Machine-learning estimates, not calculations

Crystal & Space group & System & Functional & Result \\
\hline
wurtzite aluminum nitride & P6$_3$mc & Ti$_{\mathrm{Al}}$-Mo$_{\mathrm{Al}}$ pair & ML-hybrid DFT (HSE06) & association energy (Mo$_{\mathrm{Al}}^{••}$ + Ti$_{\mathrm{Al}}^{•}$ → (Mo$_{\mathrm{Al}}$–Ti$_{\mathrm{Al}}$)$^{•••}$, positive if bound) -1.01 eV \\
m-hafnium oxide & - & Zr$_{\mathrm{Hf}}$-Mo$_{\mathrm{Hf}}$ pair & surrogate hybrid DFT (HSE06) & association energy (Fermi level at the host's own trapped hole's level, positive if bound) -0.01 eV \\